# Output of a DFT surrogate (not first-principles results)

With ML-r2SCAN+rVV10, we obtain for W28Y2.1O34.9N34.9 glass (remark: a learned potential made the glass) an elastic modulus of 104 GPa.
Calculations on LaSe2 [P21/c] with ML-r²SCAN yield a bulk modulus B of 66 GPa.